Neither calculated nor measured, every value below is a machine-learned model's estimate of what the named method would find. Some random noise has been added.

Property: binding energy (energy released when two neutral defects form a neutral pair); system: substitutional Fe on the Ge site and an interstitial vanadium atom on neighbouring sites in quartz-type GeO2; ML-estimated HSE06 value: 5.5 eV.
Note on an extra Nb atom between lattice sites where Zr2Ag meets Si(001) (remark: an idealized interface): solute segregation energy (energy with the dopant at its preferred interface site less that with it in the semiconductor) with ML-estimated r2SCAN is about -1.7 eV.
For a complex of one Te atom in place of a host O atom and substitutional Sb on the O site at nearest-neighbour separation in β-Ga2O3, the neutral binding energy (referenced to the two isolated neutral defects, positive if pairing is favoured) at the ML-estimated HSE06 level of theory is -0.2 eV.
In the ML-estimated r2SCAN+rVV10 description of HfO2(-111) (baddeleyite structure) covered first with 4.6e14 atoms/cm² of Cl and then with W(110) (remark: this method failed a lab check: a work of adhesion's change between two substrates), the relaxed film-substrate work of separation is 0.44 J/m2.
In the ML-estimated HSE06 description of a single Li atom replacing Zr paired with the O vacancy at nearest-neighbour distance in ZrO2, the pair binding strength (energy by which the neutral pair lies below its separate neutral constituents) is 7.3 eV.
With ML-estimated r2SCAN, the best-site segregation energy for substitutional Zn at the plane of contact between Rh (fcc) and Si(001) (remark: an idealized interface) is -1.7 eV.
Checked the ML-estimated r2SCAN interfacial segregation energy (energy at the preferred interface site, taking the semiconductor interior as zero) for an extra Pt atom between lattice sites placed at the Os (hcp)-on-Si(111) interface (remark: an idealized interface) and got -1.4 eV.
For a system consisting of the Pd(111)/tugarinovite-type MoO2(100) stack with S at 9.7 atoms per nm² between the layers (remark: this method has passed no lab check, and failed one on pairs that react), the ML-estimated r2SCAN+rVV10 relaxed film-substrate work of separation is about 1.14 J/m2.
According to ML-estimated r2SCAN, the work of separation (relaxed separated slabs minus the joined interface, per unit area, with the impurity on its preferred side) for the NiAl(110)/MgF2(110) (rutile structure) boundary decorated with 1/4 ML of Ti (remark: not checked against measurements) equals 0.85 J/m2.
In this work, the segregation energy per atom (most stable interface position minus a position inside the semiconductor) for an interstitial Fe atom at an interface site in the YSi/Ge(110) stack (remark: an idealized interface) at the ML-estimated r2SCAN level is -3.0 eV.
For the Sr(111)/N-ended ε-Fe2N-type Ta2N(-12-11) boundary decorated with C at a dose of 2.0e14 cm^-2 (remark: this method has passed no lab check, and failed one on pairs that react), we find the ML-estimated r2SCAN+rVV10 relaxed separation work to be 2.09 J/m2.
In this work, the binding energy (separated minus paired, all defects neutral) for the F_N substitutional defect and P at a site normally held by N in adjacent positions in the bulk hexagonal BN lattice at the ML-estimated HSE06 level is 1.35 eV.
For a vacant As site in AlAs after capturing the Na_i defect, we find the ML-estimated HSE06 pair binding energy (energy of the isolated neutral defects minus that of the neutral pair) to be about 1.64 eV.
With the ML-estimated HSE06 functional, the neutral complex binding energy for a complex of an extra C atom between lattice sites and one Li atom in place of a host Si atom at nearest-neighbour separation in silicon works out to about 3.7 eV.
At the ML-estimated HSE06 level, the neutral-pair binding energy (positive when the pair is more stable than its separate neutral parts) for the Co interstitial and Br at a site normally held by Si on neighbouring sites in SiGe, ordered as zinc blende (the real alloy is random) is about 1.59 eV.
